Approximate values from a learned model for real and hypothetical materials.

With ML-DFT (r2SCAN), we obtain for NaCaN₃H₆ [#14] (remark: without LO-TO splitting) a top optical phonon of 3581 cm⁻¹.
Calculations on RuBa₃LiO₆ [#167] with ML-r2SCAN and HSE06 yield an electronic permittivity of 4.40.
Calculations on InCuTeS [#9] with ML-DFT (r2SCAN) yield a hole mass of 0.62 m_e.
Calculations on a SnO₂(100)/Ba₄Ta₂O₉(0001) stack with ML-r2SCAN+rVV10 with HSE06 band edges yield a valence offset (film less substrate) of -2.78 eV.
Calculations on a ZnSe(100)/La₂Hf₂O₇(110) stack with ML-r2SCAN+rVV10 with HSE06 band edges yield a valence offset (film less substrate) of 2.35 eV.
With ML-HSE06+SOC, we obtain for the In₀.₈₇₅Al₀.₁₂₅As₀.₆₈₇₅P₀.₃₁₂₅–Al₀.₅₆₂₅Ga₀.₄₃₇₅As₀.₁₂₅Sb₀.₈₇₅ heterointerface, coherently strained to (001)-oriented In₀.₈₁₂₅Al₀.₁₈₇₅As (remark: this method failed a lab check) an electron barrier from the first layer into the second of 0.99 eV.
Calculations on O and Ta on each other's sites in Ta2Te2O11 [Imm2] (charge: 0) with ML-DFT (r2SCAN) yield an energy to exchange two nearby atoms of 9.79 eV.
Calculations on Co₅Th₂NdB₄C₂ [#86] with ML-DFT (r2SCAN) yield a shear modulus of 91 GPa.
With an ML model of a dielectric-dependent hybrid+SOC, we obtain for the β-Al₁.₂₅In₀.₅Ga₀.₂₅O₃–β-Ga₂O₃ heterointerface, coherently strained to (010)-oriented β-Al₀.₅Ga₁.₅O₃ (remark: this method failed a lab check) an electron barrier from the first layer into the second of -0.36 eV.
With ML-evGW0, we obtain for Li3Mg2AgTe4 [Pmc21] a predicted band gap of 3.80 eV.
Calculations on a-As₁₃Si₅Se₈₂ with an ML model of a learned potential yield a density of 3.99 g/cm³.
With an ML model of the study of a defect (r2SCAN, against HSE06's band edges), we obtain for a carbon interstitial defect in NaAg₂AsS₄ [#82] (remark: further charges may be stable) a defect's formation energy in mid-gap, under the growth that favours it of 3.26 eV.
Calculations on NiCuScP₂ [#119] with ML-DFT (r2SCAN) yield a plasma frequency of 3.75 eV.
Calculations on a (3 3 1) slab of UCeCs₂Se₆ [#225] with ML-r2SCAN+rVV10 yield an ionization potential of 4.92 eV.
With ML-r2SCAN+rVV10 with HSE06 band edges, we obtain for a TmN(100)/Cs₂ZrCl₆(110) stack (remark: 4f levels left out) a valence offset (film less substrate) of 4.10 eV.
Calculations on Fe₇Ca₇Sb₇As₂O₄₀ [#4] with ML-r2SCAN+U (remark: without LO-TO splitting) yield a top optical phonon of 797 cm⁻¹.